Machine-learning estimates, not calculations

compound; theory; remark; result
TaRu (101) (P4/mmm) on top of InSb (110) (F-43m); estimated r2SCAN+rVV10; this method failed a lab check: work of separation; separation work 1.92 J/m²
Bi2O2Te (112) (I4/mmm) on top of PbS (111) (Fm-3m); estimated r2SCAN+rVV10; -; separation work 0.49 J/m²
TaNi2 (001) (I4/mmm) on top of ZrSiSe (001) (P4/nmm); estimated r2SCAN+rVV10; -; separation work 1.71 J/m²
Pt3Ge2 (101) (Pnma) on top of CaI2 (0001) (P-3m1); estimated r2SCAN+rVV10; this method failed a lab check: work of separation; separation work 0.33 J/m²
ZrMo2 (111) (Fd-3m) on top of CaTe (100) (Fm-3m); estimated r2SCAN+rVV10; this method failed a lab check: work of separation; separation work 1.55 J/m²
NbGe2 (0001) (P6222) on top of ZnTe (100) (F-43m); estimated r2SCAN+rVV10; this method failed a lab check: work of separation; separation work 1.21 J/m²
I4/mcm Hf2Ge(112) on P2/c ScNbO4(010); estimated r2SCAN+rVV10; this method failed a lab check: work of separation; separation work 1.83 J/m²
DyH2 (111) (Fm-3m) on top of PrMg2 (111) (Fd-3m); estimated r2SCAN+rVV10; -; separation work 1.44 J/m²
P63/mmc Ho(10-10) on P63/m Nb3Te4(10-10); estimated r2SCAN+rVV10; -; separation work 2.35 J/m²
P42/mnm MoO2(100) on C2/m TaTe2(20-1); estimated r2SCAN+rVV10; -; separation work 0.35 J/m²
Fm-3m Rh2P(110) on Cmcm TaB(001); estimated r2SCAN+rVV10; -; separation work 4 J/m²
SrCO3 (100) (Pnma) on top of InOF (100) (Fddd); estimated r2SCAN+rVV10; -; separation work 1.08 J/m²
Mo3Ge (110) (Pm-3n) on top of GaPO4 (10-12) (P3121); estimated r2SCAN+rVV10; this method failed a lab check: work of separation; separation work 2.57 J/m²
Aea2 Si2CN4(100) on P3121 GaAsO4(01-12); estimated r2SCAN+rVV10; -; separation work 2.41 J/m²
LaRh2 (111) (Fd-3m) on top of BaMg2Sb2 (0001) (P-3m1); estimated r2SCAN+rVV10; this method failed a lab check: work of separation; separation work 1.98 J/m²
I4/mcm BaTe2(101) on C2/c Y2SiO5(10-1); estimated r2SCAN+rVV10; -; separation work 0.91 J/m²
I4/mmm TiAl3(001) on Fd-3m HfW2(100); estimated r2SCAN+rVV10; -; separation work 4.85 J/m²
P-3m1 Ta2C(10-10) on P63/mmc Os(0001); estimated r2SCAN+rVV10; -; separation work 6.31 J/m²
Fd-3m YNi2(100) on Fm-3m CaTe(100); estimated r2SCAN+rVV10; this method failed a lab check: work of separation; separation work 1.12 J/m²
WSi2 (110) (I4/mmm) on top of RhTe (10-11) (P63/mmc); estimated r2SCAN+rVV10; -; separation work 3.02 J/m²
Ca (111) bonded to fluorite-type NiSi2 (111); estimated r2SCAN+rVV10; this method has passed no lab check, and failed one on pairs that react; ideal work of separation (W_sep) 2.71 J/m²
InTe (111) (Fm-3m) on top of Ba2Bi2O5 (10-1) (P21/c); estimated r2SCAN+rVV10; this method failed a lab check: work of separation; separation work 0.37 J/m²
Cmcm HfTe5(010) on Fm-3m NiSi2(111); estimated r2SCAN+rVV10; -; separation work 0.43 J/m²
TaGe2 (10-11) (P6222) on top of ZnSiN2 (010) (Pna21); estimated r2SCAN+rVV10; this method failed a lab check: work of separation; separation work 2.05 J/m²